Estimated by a model fitted to DFT

baddeleyite-type HfO$_{2}$, In dopant on a Hf site paired with interstitial Na
functional: ML-predicted hybrid DFT (HSE06)
association energy for In$_{Hf}^{0}$ + Na$_{i}^{+}$ → (In$_{Hf}$–Na$_{i}$)$^{+}$ (positive if bound): 0.27 eV

ZB GaAs, interstitial Li paired with interstitial Mn
functional: surrogate hybrid DFT (HSE06)
remark: shallow levels aren't counted
(+/0) charge transition level below the CBM: 0.04 eV

bulk 2H-WS$_{2}$, diffusion of interstitial As, q=+1
functional: ML-predicted hybrid DFT (HSE06)
migration barrier: 0.93 eV

hexagonal GaN, I dopant on a N site paired with interstitial O
functional: ML-predicted hybrid DFT (HSE06)
association energy for neutral pair from neutral constituents (positive if bound): 3.08 eV

monoclinic ZrO$_{2}$, Ca dopant on a Zr site paired with a Sn dopant on a Zr site
functional: ML-hybrid DFT (HSE06)
association energy for neutral pair from neutral constituents (positive if bound): 0.41 eV

diamond cubic Si [Fd-3m], Pd on Si's site next to interstitial Ni
functional: ML-estimated hybrid DFT (HSE06)
association energy for neutral pair from neutral constituents (positive if bound): 0.5 eV

4H-SiC, Ti dopant on a Si site paired with a vanadium dopant on a Si site
functional: estimated hybrid DFT (HSE06)
association energy for Ti$_{Si}^{0}$ + vanadium$_{Si}^{-}$ → (Ti$_{Si}$–vanadium$_{Si}$)$^{-}$ (positive if bound): 0.19 eV